Estimates, from a fitted model

For each compound: ML-estimated fundamental band gap [eV]; ML-estimated bulk modulus [GPa]; ML-estimated Debye temperature [K]; ML-estimated atomic volume Ω [Å³ per atom]; ML-estimated enthalpy of formation ΔH_f [eV/atom]
CaCuSeF, 2.9, 73, 303, 16.76, -2.21
Zn6Si6O24H12, 6.1, 60, 413, 11.08, -2.07
ScNb2NS5, 1.1, 87, 348, 18.57, -1.40
Er3Cd8Bi3Te16Se, 0.8, 35.0, 166, 31.5, -0.66
Ag2GeTe0.8S2.2, 1.4, 48.3, 182, 24.0, -0.25
GdFe(AsO4)2, 2.6, 94, 401, 12.86, -2.08
Gd(AlS2)3, 2.9, 59, 346, 20.7, -1.60
Ga1.48Sb0.52Te0.3, 0.60, 49.1, 227, 25.9, -0.21
Rb2Sn2Hg3O8, 2.7, 60, 204, 17.73, -1.32
Na2La2TiSiC2O12, 3.8, 85, 442, 12.40, -2.77
Ga0.04In0.96P, 1.4, 69, 306, 25.2, -0.35
Mo0.87W0.13S0.62Se1.38, 1.7, 52, 273, 19.38, -0.82
BaH2Cl2O9, 8.0, 30.3, 275, 12.79, -0.84
HfS1.84Se0.16, 1.7, 40.5, 232, 22.7, -1.74
S0.4Hg0.6As2O6, 3.8, 43.7, 263, 14.12, -1.31
CrHS2, 1.7, 52, 361, 15.70, -0.64
Lu0.7Yb0.3VO4, 3.6, 147, 413, 12.94, -3.16
RbFe(WO4)2, 2.5, 38.3, 256, 17.19, -2.12
Cl3.9O0.1Si, 6.9, 7.4, 159, 29.4, -1.49
Li2CuMo2O8, 2.3, 68, 405, 11.67, -1.99
RbEuB2S5, 1.8, 28.2, 216, 22.7, -1.20
Sm2.96Nd0.04Te4, 0.64, 57, 194, 30.7, -1.66
Al2Te2.7S0.3, 2.1, 27.9, 202, 31.0, -0.72
ScAs2Se4, 1.1, 31.9, 211, 24.5, -0.72
La2Bi2Mo3O13, 1.9, 88, 327, 14.14, -2.35
Ba0.6Sr0.4YCuTe3, 1.3, 39.3, 190, 30.1, -1.40
WN2O7, 3.9, 19.9, 231, 13.42, -0.85
Pb0.4Ca0.3Sr0.3Mo0.25W0.75O4, 3.6, 80, 288, 14.00, -2.39
LiInGe2Se6, 2.2, 29.4, 204, 25.8, -0.60
BeGa2O4, 5.6, 210, 670, 9.24, -2.52
Cs3Sm3BeS7, 3.1, 36.6, 214, 28.7, -1.98
Ba3Dy2As4S16, 2.5, 31.5, 228, 25.6, -1.17